Surrogate-model predictions:

Crystal & Space group & System & Method & Remark & Result \\
\hline
CuPrTeO$_{6}$ & P$\bar{1}$ & - & ML-DFT-HSE06 & 4f levels left out & predicted energy gap 2.69 eV \\
IrSn contact on AlN(0001) & - & - & ML-DFT-r2SCAN & - & γ$_{int}$ 2.14 J m⁻² \\
fcc Ni & - & dilute limit of Hf doping & ML-DFT-r2SCAN & - & dissolution energy from the elemental solute -1.00 eV \\
ScHfCo4 & F-43m & - & ML-r²SCAN, quasi-harmonic to first order & - & r²SCAN orientation-averaged coefficient of linear thermal expansion at room temperature 11.0 10⁻⁶/K \\
KNbO$_{3}$–Ba$_{x}$Sr$_{1-x}$TiO$_{3}$ (x = 0.5) heterointerface, (001) orientation, at the in-plane lattice constant of BaSnO$_{3}$ & - & - & an ML model of a dielectric-dependent hybrid+SOC & this method failed a lab check & valence-band edge of KNbO$_{3}$ above that of Ba$_{0.5}$Sr$_{0.5}$TiO$_{3}$ -0.04 eV \\
Fe$_{2}$Sn$_{3}$Cd$_{3}$O$_{12}$ & Ia$\bar{3}$d & - & ML-r²SCAN+U & - & E$_{form}$ -1.63 eV/atom \\
Ag$_{2}$GeF$_{6}$ & I4/m & - & ML-DFT-r2SCAN & - & bulk modulus 42.5 GPa \\
YNa$_{3}$Sb$_{2}$O$_{6}$ & P$\bar{3}$m1 & - & ML-DFT-r2SCAN & - & m$_{h}$* 1.74 m_e \\
ML SnSe$_{2}$ in contact with Al(100) & - & - & ML-r²SCAN+rVV10 & - & unrelaxed work of adhesion 5.86 J m⁻² \\
AlRhCoZr & F$\bar{4}$3m & - & ML-DFT-r2SCAN & - & bulk modulus 172 GPa \\
TaY$_{3}$B$_{7}$ & Cmcm & - & ML-DFT-r2SCAN & - & predicted energy gap 0.00 eV \\
Os$_{2}$Fe$_{2}$Mg$_{31}$Ba & Immm & - & ML-DFT-r2SCAN & - & free-carrier plasma frequency 2.58 eV \\